Approximate values from a learned model for real and hypothetical materials (not calculations):

Compound  Functional  Remark  Result
junction between β-Al<sub>0.5</sub>In<sub>0.25</sub>Ga<sub>1.25</sub>O<sub>3</sub> and β-Al<sub>1.5</sub>In<sub>0.5</sub>O<sub>3</sub> grown on β-Ga<sub>2</sub>O<sub>3</sub>(−201)  an ML model of a dielectric-dependent hybrid + SOC  this method failed a lab check  valence band offset ΔE<sub>v</sub> (positive if lower in β-Al<sub>1.5</sub>In<sub>0.5</sub>O<sub>3</sub>) 0.2 eV
junction between Ba<sub>0.5</sub>Pb<sub>0.5</sub>SnO<sub>3</sub> and Ba<sub>0.5</sub>Pb<sub>0.5</sub>Hf<sub>0.75</sub>Ge<sub>0.25</sub>O<sub>3</sub> grown on PbHfO<sub>3</sub>(001)  an ML model of a dielectric-dependent hybrid + SOC  this method failed a lab check  valence band offset ΔE<sub>v</sub> (positive if lower in Ba<sub>0.5</sub>Pb<sub>0.5</sub>Hf<sub>0.75</sub>Ge<sub>0.25</sub>O<sub>3</sub>) -0.4 eV
LaAlO3/PbSn0.25Ti0.75O3 on CaTiO3(001)  an ML model of a dielectric-dependent hybrid + SOC  this method failed a lab check  valence band offset ΔE<sub>v</sub> (positive if lower in PbSn<sub>0.25</sub>Ti<sub>0.75</sub>O<sub>3</sub>) -1.3 eV
junction between β-In<sub>0.5</sub>Ga<sub>1.5</sub>O<sub>3</sub> and β-In<sub>0.25</sub>Ga<sub>1.75</sub>O<sub>3</sub> grown on β-Al<sub>1.5</sub>Ga<sub>0.5</sub>O<sub>3</sub>(001)  an ML model of a dielectric-dependent hybrid + SOC  this method failed a lab check  valence band offset ΔE<sub>v</sub> (positive if lower in β-In<sub>0.25</sub>Ga<sub>1.75</sub>O<sub>3</sub>) 0.1 eV
junction between LaAl<sub>0.75</sub>Sc<sub>0.25</sub>O<sub>3</sub> and lead metagermanate grown on CaTiO<sub>3</sub>(001)  an ML model of a dielectric-dependent hybrid + SOC  this method failed a lab check  valence band offset ΔE<sub>v</sub> (positive if lower in PbGeO<sub>3</sub>) -0.8 eV
junction between β-Cr<sub>1.5</sub>In<sub>0.5</sub>O<sub>3</sub> and β-In<sub>0.5</sub>Ga<sub>1.5</sub>O<sub>3</sub> grown on β-Ga<sub>2</sub>O<sub>3</sub>(001)  an ML model of a dielectric-dependent hybrid + SOC  this method failed a lab check  valence band offset ΔE<sub>v</sub> (positive if lower in β-In<sub>0.5</sub>Ga<sub>1.5</sub>O<sub>3</sub>) 0.0 eV
junction between β-Al<sub>0.25</sub>Ga<sub>1.75</sub>O<sub>3</sub> and β-Al<sub>0.75</sub>In<sub>0.5</sub>Ga<sub>0.75</sub>O<sub>3</sub> grown on β-Al<sub>0.5</sub>Ga<sub>1.5</sub>O<sub>3</sub>(−201)  an ML model of a dielectric-dependent hybrid + SOC  this method failed a lab check  valence band offset ΔE<sub>v</sub> (positive if lower in β-Al<sub>0.75</sub>In<sub>0.5</sub>Ga<sub>0.75</sub>O<sub>3</sub>) -0.4 eV
junction between KTa<sub>0.25</sub>Sb<sub>0.75</sub>O<sub>3</sub> and LaAl<sub>0.75</sub>Sc<sub>0.25</sub>O<sub>3</sub> grown on PbTiO<sub>3</sub>(001)  an ML model of a dielectric-dependent hybrid + SOC  this method failed a lab check  valence band offset ΔE<sub>v</sub> (positive if lower in LaAl<sub>0.75</sub>Sc<sub>0.25</sub>O<sub>3</sub>) -0.7 eV